# Predictions of a model fitted to DFT for possibly hypothetical materials (not first-principles results)

Calculations on a nitrogen dopant on an oxygen site (N_{O}) in orthorhombic aluminium molybdate (in the growth limit that most favours this defect) with ML-r2SCAN with HSE06 band edges (remark: further charges may be stable) yield a formation energy (charge +2, Fermi level at VBM) of 1.3 eV.

Calculations on a nitrogen dopant on an oxygen site (N_{O}) in tribasic barium phosphate (Ba3(PO4)2) [R-3m] (in the growth limit that most favours this defect) with ML-r2SCAN with HSE06 band edges (remark: further charges may be stable) yield a formation energy (charge +2, Fermi level at VBM) of -0.6 eV.

With ML-r2SCAN+rVV10 with HSE06 band edges, we obtain for an antimony dopant on a tellurium site (Sb_{Te}) in Nb2SiTe4 [P2_1/c] (in the growth limit that most favours this defect) (remark: further charges may be stable) a formation energy (charge +2, Fermi level at VBM) of 1.5 eV.

With ML-r2SCAN+rVV10 with HSE06 band edges, we obtain for Nb on Cu's site in Cu3NbTe4 [P-43m] (in the growth that favours it most) (remark: further charges may be stable) a formation energy (charge +2, Fermi level at VBM) of 1.4 eV.

Calculations on interstitial oxygen (O_{i}) in LiZn(CO3)(OK) [Pmn2_1] (in the growth limit that most favours this defect) with ML-r2SCAN with HSE06 band edges (remark: further charges may be stable) yield a formation energy (charge +2, Fermi level at VBM) of 2.2 eV.

Calculations on antisite yttrium on the titanium sublattice (Y_{Ti}) in Y2TiO5 [Pnma] (in the growth limit that most favours this defect) with ML-r2SCAN with HSE06 band edges (remark: further charges may be stable) yield a formation energy (charge +2, Fermi level at VBM) of 1.7 eV.

Calculations on interstitial strontium (Sr_{i}) in Sr2MgN2 [I4/mmm] (in the growth limit that most favours this defect) with ML-r2SCAN with HSE06 band edges (remark: further charges may be stable) yield a formation energy (charge +2, Fermi level at VBM) of 1.2 eV.

With ML-r2SCAN+rVV10 with HSE06 band edges, we obtain for a sulfur vacancy (V_{S}) in SrCa2GeS4 [P2_1/c] (in the growth limit that most favours this defect) (remark: further charges may be stable) a formation energy (charge +2, Fermi level at VBM) of -0.1 eV.

Calculations on a zinc vacancy (V_{Zn}) in zinc metasilicate (ZnSiO3) [R-3] (in the growth limit that most favours this defect) with ML-r2SCAN with HSE06 band edges (remark: further charges may be stable) yield a formation energy (charge +2, Fermi level at VBM) of 2.6 eV.

Calculations on antisite tellurium on the zinc sublattice (Te_{Zn}) in zinc gallium telluride (ZnGa2Te4) [C2] (in the growth limit that most favours this defect) with ML-r2SCAN+rVV10 with HSE06 band edges (remark: further charges may be stable) yield a formation energy (charge +2, Fermi level at VBM) of 1.0 eV.

Calculations on a silicon dopant on a nitrogen site (Si_{N}) in Hf2N2S [P-3m1] (in the growth limit that most favours this defect) with ML-r2SCAN with HSE06 band edges (remark: further charges may be stable) yield a formation energy (charge +2, Fermi level at VBM) of 2.7 eV.

Calculations on interstitial manganese (Mn_{i}) in Zn2Mn2O7 [P2_1/c] (in the growth limit that most favours this defect) with ML-r2SCAN with HSE06 band edges (remark: further charges may be stable) yield a formation energy (charge +2, Fermi level at VBM) of -1.4 eV.